All results below come from a machine-learned surrogate that estimates what the named method would give; none is a calculation or measurement. Some random noise has been added.

According to ML-estimated HSE06, the pair stabilization energy (energy saved by combining two neutral defects into a neutral complex) for a single P atom replacing Te as a nearest neighbour of Re on the Zn sublattice in zinc-blende ZnTe equals 2.4 eV.
Our ML-estimated HSE06 estimate of the neutral-pair binding energy for wurtzite AlN containing the H_N substitutional defect and interstitial Fe as nearest neighbours is 3.6 eV.
For the pair binding energy (neutral charge states, negative if unbound) for the first-neighbour pair formed by the Ag interstitial and an extra Au atom between lattice sites in bulk 2H-WS2, the ML-estimated HSE06 value is 1.0 eV.
This section concerns the nearest-neighbour pair of one Br atom in place of a host Se atom and a single Sb atom replacing Se in monolayer WSe2, whose pair binding energy (neutral charge states, negative if unbound) in ML-estimated HSE06 is 1.77 eV.
Method: ML-estimated HSE06; property: neutral complex binding energy; structure: the Fe-on-B substitution immediately neighbouring Mo at an interstitial site in BN (F-43m); value: 1.92 eV.
We consider an extra Mn atom between lattice sites taken up by a vacant F site in fluorite CaF2, for which the ML-estimated HSE06 neutral complex binding energy is 1.92 eV.
For the nearest-neighbour pair of F at a site normally held by O and Mg on the Si sublattice in SiO2, we find the ML-estimated HSE06 defect binding energy (pair and separate parts all uncharged, positive means bound) to be 7.52 eV.
Within the ML-estimated HSE06 approximation, the defect-pair binding energy for a single Hf atom replacing Te immediately neighbouring the O-on-Mo substitution in monolayer MoTe2 (remark: all defects neutral) takes the value 3.2 eV.
In the case of the first-neighbour pair formed by interstitial B and a single C atom replacing Te in CdTe (remark: all defects neutral), the defect-defect binding energy from ML-estimated HSE06 is about 4.46 eV.
The ML-estimated HSE06 functional places the neutral-state binding energy for a vacancy left by a missing Zr atom as a nearest neighbour of W substituting for Si in ZrSiO4 at about 4.77 eV.
ML-estimated HSE06 predicts the complex binding energy (sum of the two neutral formation energies minus that of the neutral pair) for zinc-blende CdTe with an interstitial Co atom sitting right next to substitutional B on the Cd site to be 2.0 eV.
With the ML-estimated HSE06 functional, the complex binding energy (sum of the two neutral formation energies minus that of the neutral pair) for interstitial Ru directly beside a single Cu atom replacing Al in zinc-blende AlAs works out to about 2.39 eV.
This section concerns F at an interstitial site adjacent to the W interstitial in InGaAs2 (P-4m2), whose neutral-pair binding energy (positive when the pair is more stable than its separate neutral parts) in ML-estimated HSE06 is about 1.5 eV.
For a system consisting of Ni occupying one B site with a single Au interstitial as its nearest neighbour in BAs (F-43m), the ML-estimated HSE06 binding energy (energy released when two neutral defects form a neutral pair) is 3.0 eV.
Our ML-estimated HSE06 estimate of the neutral-state binding energy for Co occupying one Cu site and an empty O lattice site side by side in cuprite Cu2O is 0.38 eV.
The short answer is that the ML-estimated HSE06 neutral complex binding energy for Cr at a site normally held by Hf with one Ca atom in place of a host Hf atom as its nearest neighbour in HfO2 (P21/c) is about 1.8 eV.
Our ML-estimated HSE06 estimate of the pair stabilization energy (energy saved by combining two neutral defects into a neutral complex) for zinc-blende BAs with interstitial H sitting right next to one O atom in place of a host As atom is about 3.2 eV.
What does ML-estimated HSE06 give for the complex binding energy (sum of the two neutral formation energies minus that of the neutral pair) of the nearest-neighbour configuration of an interstitial vanadium atom and one Si atom in place of a host F atom in CaF2 (Fm-3m)? about 2.8 eV.
